Task: estimate the ML-HSE06 result for BaIr2O4 (Pnma).
Answer: estimated band gap 2.53 eV

Q: What does ML-HSE06 give for CuNb2Xe4F20 (I-4, no. 82)?
A: The estimated band gap is 4.09 eV.

Q: What does ML-HSE06 give for SrNpO2(PO4)·H2O (P2_1/c, no. 14)?
A: The estimated band gap is 3.63 eV.

Q: What does ML-HSE06+D3 give for Li3AgF4 (Pmn2_1, no. 31)?
A: The estimated band gap is 4.55 eV.

Q: What does ML-HSE06 give for Y2Co2Si5IrOs (P-6m2, no. 187)?
A: The estimated band gap is 0.00 eV.

Task: estimate the ML-HSE06 result for Ag3In2Ge2 (C2/m, no. 12).
Answer: estimated band gap 0.00 eV

Task: estimate the ML-HSE06 result for Si2Ge30Se7 (P4_2, no. 77).
Answer: estimated band gap 0.73 eV

Q: What does ML-HSE06 give for KYO2 (C2/c, no. 15)?
A: The estimated band gap is 5.53 eV.

Task: estimate the ML-GW (G0W0@HSE06) result for AuPdO3 (Pnna, no. 52).
Answer: estimated band gap 0.84 eV

Q: What does ML-G0W0 with spin-orbit coupling give for Na6CdAs2Se (R-3m, no. 166)?
A: The estimated band gap is 1.73 eV.

Task: estimate the ML-HSE06 result for Li2BiAsSe4 (P2/m, no. 10).
Answer: estimated band gap 1.26 eV

Task: estimate the ML-DD-RSH-CAM with spin-orbit coupling result for C4H6CoN14 (P-1, no. 2).
Answer: estimated band gap 4.96 eV